Calculated results with some random noise added

- AlAs, Sn_Al + V_Al complex [-2], zinc-blende: approximate r2SCAN rate-limiting migration barrier (in all three dimensions) 2.04 eV
- SiC (F-43m), S migration by the vacancy mechanism, 3C, on Si's site, paired with a vacancy of Si, charge 0, unpaired electrons: 2: approximate HSE06 migration barrier (in all three dimensions) 5.18 eV
- Si (Fd-3m), interstitial Co, q = +1, diamond-cubic, unpaired electrons: 2: approximate r2SCAN migration energy (in all three dimensions) 0.07 eV
- CaF2 (Fm-3m), Cl hopping via vacancies, fluorite-type, on F's site, paired with a vacancy of F, charge +1: approximate r2SCAN long-range migration barrier (in all three dimensions) 0.14 eV
- C (Fd-3m), Sb_int, q = +1, diamond-cubic, unpaired electrons: 2: approximate r2SCAN (remark: The final single points moved r2SCAN's barrier by +0.16 eV, so it depends on the k-points, or on which electronic state a run finds; If the spin changes on the way, to 0 unpaired electrons, the barrier in r2SCAN could be as low as 5.20 eV; If the spin changes on the way, to 0 unpaired electrons, the barrier in HSE06 could be as low as 5.27 eV) energy barrier for diffusion (excluding formation) (in all three dimensions) 6.21 eV
- GaP (F-43m), Ar interstitial carrying total charge 0, zinc-blende: approximate r2SCAN migration energy (in all three dimensions) 0.63 eV
- In2O3 (Ia-3), Ru on interstitial sites carrying total charge +2, bixbyite: approximate r2SCAN (remark: At the highest saddle the closed shell isn't the lowest electronic state; If the spin changes on the way, to 2 unpaired electrons, the barrier in r2SCAN could be as low as 2.16 eV) energy barrier for diffusion (excluding formation) (in all three dimensions) 3.19 eV